Estimates from a network trained on simulations for known or invented materials (not simulated directly)

ML-DFT-r2SCAN gives a (001)-oriented surface of Ag₉Ga₂K [I4₁/amd] a γ_surf of 0.75 J m⁻².
ML-DFT-r2SCAN predicts that Sb₄Sc₃Ti [Cmmm] has a ΔH_f of -0.96 eV per atom.
ML-HSE06 + SOC gives Mg₀.₆₂₅Cd₀.₃₇₅Se/GaSb₀.₆₂₅As₀.₃₇₅, (001) orientation, at the in-plane lattice constant of InP (remark: this method failed a lab check) a band offset VBM(Cd₀.₃₇₅Mg₀.₆₂₅Se) − VBM(GaAs₀.₃₇₅Sb₀.₆₂₅) of -1.87 eV.
ML-DFT-r2SCAN predicts that CoNiZr₂ [P1̄] has a shear modulus μ of 32.3 GPa.
ML-DFT-r2SCAN gives Dy₃La₁₃O₂₄ [P1] a m_h* of 6.4 m₀.
ML-DFT-HSE06 gives a (0001)-oriented surface of CsPuS₂ [R3̄m] (from the bulk band edges) an ionization potential (IP) of 1.94 eV.
an ML model of the study of adsorption in HSE06 (starting from r2SCAN's structures) gives a (010)-oriented surface of Ni₂Tb₂Zn [Cmmm] an energy of hydrogen adsorption with the Heyd–Scuseria–Ernzerhof (HSE06) functional of -0.78 eV.
ML-DFT-HSE06 predicts that amorphous La59Si41 oxide (remark: a learned potential made the glass) has an estimated E_g including tail states of 5.55 eV.
ML-DFT-HSE06 gives Cu₄S₃Sb₄SeSi₄ [Cm] a ΔH_f of -0.20 eV per atom.
ML-r2SCAN+U and HSE06 gives CFFrMnO₃ [P6̄c2] an ε_s of 7.4.
ML-r2SCAN+rVV10 predicts that a-SiB₀.₃₇ (mass density 2.099 g cm⁻³) (remark: a learned potential made the glass) has a formation energy E_f of 0.36 eV per atom.
ML-r2SCAN+rVV10 gives amorphous Al85K15 oxide (remark: a learned potential made the glass) an E-modulus of 108 GPa.
ML-DFT-r2SCAN gives a neutral Pt vacancy defect (v_Pt) in Pd₁₂Pt₁₀Zn₃ [R3m] (platinum-rich environment) a ΔE_f of 0.75 eV.
ML-DFT-r2SCAN predicts that amorphous Hf44Ti41W15 oxide (remark: a learned potential made the glass) has a total dielectric constant (electronic + ionic) of 20.4.
ML-r2SCAN+rVV10 gives a (010)-oriented surface of AsIn₄P₃ [Amm2] a γ_surf of 0.79 J m⁻².
ML-DFT-r2SCAN gives Li4Ca3(PO4)3Br [P-43n] a bulk modulus B of 66 GPa.
ML-r2SCAN with HSE06 band edges gives F substituting for O (F_O) in B₆Ba₇O₁₈Zr [R3̄] (remark: further charges may be stable) a transition level ε(+/0) measured from the VBM of 4.46 eV.
ML-r2SCAN+rVV10 with HSE06 band edges gives monolayer WSi₂N₄ in contact with Ru(0001) (remark: this method failed a lab check) an electron Schottky barrier of 0.99 eV.
ML-r2SCAN, quasi-harmonic to first order predicts that Ga₆O₁₄Sr₅ [Cmc2₁] has a mean linear thermal expansion coefficient at 300 K from r2SCAN of 7.2 ppm/°C.
ML-DFT-HSE06 predicts that Tl(HCN₂)₃ [R3m] has an ε_∞ of 3.06.
ML-DFT-r2SCAN predicts that a (010)-oriented surface of AsNi₂O₈Ru [Cmm2] has a work function φ of 6.85 eV.
ML-r2SCAN+rVV10 gives a (111)-oriented surface of Si₅Y₂ [P1̄] a γ_surf of 1.10 J m⁻².
an ML model of the study of adsorption in HSE06+D4 (starting from r2SCAN's structures) predicts that the (011) surface of SrZn5 [Pnma] has an adsorption energy E_ads of CO calculated using HSE06 with the D4 dispersion correction of -0.76 eV.
ML-DFT-r2SCAN gives B₄Mg₁₈ReSi₁₂ [R3m] a bulk modulus B of 74 GPa.